Machine-learning estimates, not calculations

| crystal | functional | remark | interface separation energy [J/m^2] |
|---|---|---|---|
| tetragonal TaO$_2$ (101)/rhombohedral ZrCl$_2$ (0001) junction | estimated r2SCAN+rVV10 | this method failed a lab check: work of separation | 0.4 |
| t-ZrO$_2$ (100)/orthorhombic AlO$_2$H (100) junction | estimated r2SCAN+rVV10 | - | 1 |